## Ba₃Ag₂RhPt₃ (#189)
ML-r²SCAN results
average elastic wave velocity vm: 1.80 km/s

## Co₃La₂P (#149)
ML-r²SCAN results
reflectance (λ = 450 nm): 52.3 %

## CsSn2(PO4)3 (R-3)
ML-r²SCAN results
ionic dielectric constant: 4.34

## Nb₅DyK₂O₁₅ (#127)
ML-r²SCAN+SOC results
remark: 4f levels left out
r2SCAN-calculated gap including spin-orbit effects: 2.44 eV

## Ba3SiP14Se6 (Cc), (010) surface
ML-r²SCAN+rVV10 results
azimuthally averaged tensile surface stress: 0.20 N/m

## GaCdF₄ (#2)
ML-r²SCAN+rVV10 results
predicted min. direct gap: 3.13 eV

## YCo2B2 (I4/mmm)
ML-r²SCAN results
remark: probably metallic, and in good metals electrons carry most of the heat
amorphous limit of the lattice thermal conductivity: 1.65 W/m-K

## ThK₂Cl₆ (#162)
ML-r²SCAN+rVV10 results
theoretical density: 3.00 g/cc